Within ML-r2SCAN+rVV10, 1L-GeSe/HfN(100) is found to have a unrelaxed work of separation of 1.68 J/m². Within ML-DFT-r2SCAN, Sr5V4O15 in P-3c1 is found to have an electronic permittivity of 4.80. Within ML-r2SCAN+rVV10, non-crystalline Sn0.55Mg0.24Zn0.21O1.55 (remark: a learned potential made the glass) is found to have a density of 5.83 g/cm³. CsRb3Sr4Fe2Nb6O24 in R3m was studied in ML-PBEsol+U (remark: without LO-TO splitting), where its highest zone-center phonon equals 851 cm⁻¹. amorphous S66Y20Ta14 oxynitride with 5% N was studied in an ML model of a learned potential, where its density equals 3.88 g/cm³. Within ML-r2SCAN+rVV10, orthorhombic BeAlSnAs3 in P222_1 is found to have a predicted band gap of 1.02 eV. Within ML-DFT-r2SCAN, a neutral gallium vacancy defect in cubic SrGa3 in Pm-3m (Ga-rich limit) is found to have a formation energy of 0.35 eV. orthorhombic TiCr2GaNi8 in Pbam was studied in ML-DFT-r2SCAN, where its mean linear thermal expansion at 300 K equals 11.1 ppm/K. Within ML-r2SCAN with HSE06 band edges, CaSi2 on GaAs(110) (remark: this method failed a lab check) is found to have an electron barrier of 0.57 eV. triclinic Sc2O2(O2) in P-1 was studied in ML-r2SCAN+rVV10 (remark: without LO-TO splitting), where its highest zone-center phonon equals 964 cm⁻¹. Within ML-DFT-r2SCAN, Mg3HgSe4 in P-43m is found to have a mean lattice thermal conductivity with one isotope of each element at 300 K by the Boltzmann equation in r2SCAN of 3.3 W/(m K). the ZnSe(100)/FeGa3(001) interface, lattice match 3 was studied in ML-r2SCAN+rVV10 with HSE06 band edges, where its valence offset (film less substrate) equals -0.69 eV.